Approximate values: calculated results with some random noise added.

For the Zn$_{0.375}$Mg$_{0.625}$S$_{0.1875}$Te$_{0.8125}$/ZnTe heterojunction grown on ZnTe(001), the approximate HSE06+SOC hole barrier from the first layer into the second layer is about -0.54 eV.
With exchange and correlation described by approximate HSE06+SOC, the hole barrier from the first layer into the second layer for the In$_{x}$Ga$_{1-x}$As (x = 0.5625)/Al$_{0.875}$Ga$_{0.125}$As$_{0.375}$Sb$_{0.625}$ heterojunction grown on InAs(001) is about -0.19 eV.
Result for β-AlIn0.25Ga0.75O3/β-Al0.75Ga1.25O3 on β-Al0.75Ga1.25O3(001) (remark: this method failed a lab check: barrier for holes), approximate dielectric-dependent hybrid+SOC level, hole barrier from the first layer into the second layer: 0.02 eV.
The short answer is that the approximate dielectric-dependent hybrid+SOC hole barrier from the first layer into the second layer for the Ba$_{0.5}$Sr$_{0.5}$Hf$_{0.75}$Sn$_{0.25}$O$_{3}$/Sr$_{x}$Pb$_{1-x}$SnO$_{3}$ (x = 0.5) heterojunction grown on Ba$_{0.5}$Sr$_{0.5}$Hf$_{0.75}$Sn$_{0.25}$O$_{3}$(001) is about -0.99 eV.
The approximate HSE06+SOC number for the hole barrier from the first layer into the second layer of the Si$_{1-x}$Ge$_{x}$ (x = 0.0625)/Ge heterojunction grown on Si$_{0.5}$Ge$_{0.5}$(110) is about -0.83 eV.
Going by approximate HSE06+SOC, the hole barrier from the first layer into the second layer for the Si$_{1-x}$Ge$_{x}$ (x = 0.9375)/Zn$_{0.3125}$Mg$_{0.6875}$S$_{0.875}$Te$_{0.125}$ heterojunction grown on Ge(110) should be about 2.0 eV.
For AlP/AlAs0.9375P0.0625 on GaAs(001), approximate HSE06+SOC gives the hole barrier from the first layer into the second layer as -0.28 eV.
Modelling Al0.125Ga0.875Sb/Al0.9375Ga0.0625As0.25Sb0.75 on InAs(001) with approximate HSE06+SOC, one finds that the hole barrier from the first layer into the second layer is about 0.35 eV.
Result for the Zn$_{0.6875}$Mg$_{0.3125}$S$_{0.4375}$Se$_{0.5625}$/Hg$_{0.125}$Zn$_{0.875}$S$_{0.3125}$Se$_{0.6875}$ heterojunction grown on GaAs(001), approximate HSE06+SOC level, hole barrier from the first layer into the second layer: about -0.5 eV.
Approximate HSE06+SOC | the InP/In$_{0.75}$Ga$_{0.25}$As$_{0.3125}$P$_{0.6875}$ heterojunction grown on InP(001) | hole barrier from the first layer into the second layer | about -0.3 eV
What does approximate HSE06+SOC give for the hole barrier from the first layer into the second layer of the In$_{x}$Ga$_{1-x}$N (x = 0.125)/Al$_{x}$Ga$_{1-x}$N (x = 0.125) heterojunction grown on GaN(0001) (remark: this method failed a lab check: barrier for holes)? 0.28 eV.
For In0.5625Al0.4375As/InAs on InP(001), we find the approximate HSE06+SOC hole barrier from the first layer into the second layer to be -0.5 eV.
We report the approximate HSE06+SOC hole barrier from the first layer into the second layer for the InAs/Al$_{x}$Ga$_{1-x}$Sb (x = 0.25) heterojunction grown on GaSb(001) as -0.4 eV.
Note on InAs0.875P0.125/Al0.5625Ga0.4375Sb on Al0.5625Ga0.4375Sb(001): hole barrier from the first layer into the second layer with approximate HSE06+SOC is -0.33 eV.
According to approximate dielectric-dependent hybrid+SOC, the hole barrier from the first layer into the second layer for the Ba$_{0.5}$Pb$_{0.5}$Zr$_{0.25}$Ti$_{0.75}$O$_{3}$/LaScO$_{3}$ heterojunction grown on LaScO$_{3}$(001) equals 0.6 eV.
The approximate HSE06+SOC data give the hole barrier from the first layer into the second layer for the GaAs$_{1-x}$Sb$_{x}$ (x = 0.8125)/InAs$_{1-x}$Sb$_{x}$ (x = 0.1875) heterojunction grown on InAs(001) as 0.2 eV.
Evaluating the hole barrier from the first layer into the second layer for the AlAs$_{1-x}$P$_{x}$ (x = 0.25)/Al$_{0.25}$Ga$_{0.75}$As$_{0.5}$P$_{0.5}$ heterojunction grown on AlAs$_{0.375}$P$_{0.625}$(001) with approximate HSE06+SOC gives -0.21 eV.
The approximate HSE06+SOC number for the hole barrier from the first layer into the second layer of the InAs$_{1-x}$P$_{x}$ (x = 0.875)/In$_{0.8125}$Al$_{0.0625}$Ga$_{0.125}$P heterojunction grown on InP(001) is about 0.05 eV.
